{"compound": "Na4AgCl5", "space_group": "I4/m", "method": "ML-r²SCAN+rVV10", "hole effective mass [mₑ]": 2.28}
{"compound": "CsLaGe2O6", "space_group": "C2/c", "method": "ML-DFT-r2SCAN", "hole effective mass [mₑ]": 6.0}
{"compound": "Sr2SiO4", "space_group": "Cm", "method": "ML-DFT-r2SCAN", "hole effective mass [mₑ]": 6.0}
{"compound": "BaNd2Ga2O7", "space_group": "I4/mmm", "method": "ML-DFT-r2SCAN", "hole effective mass [mₑ]": 1.68}
{"compound": "(Ge4H8N10)Br2·2H2O", "space_group": "P-1", "method": "ML-r²SCAN+rVV10", "hole effective mass [mₑ]": 5.5}
{"compound": "Ra2TeO4", "space_group": "Pbca", "method": "ML-r²SCAN+U", "hole effective mass [mₑ]": 2.20}
{"compound": "Zn5BeGa2Al10O24", "space_group": "C2", "method": "ML-DFT-r2SCAN", "hole effective mass [mₑ]": 3.8}
{"compound": "KCaPdF5", "space_group": "Imma", "method": "ML-DFT-r2SCAN", "hole effective mass [mₑ]": 1.82}